Surrogate-model predictions

1. monoclinic HfO₂, Li at an interstitial site adjacent to an O vacancy defect: ML-HSE06 (remark: shallow levels aren't counted) ε(+/3+) − E_v 3.4 eV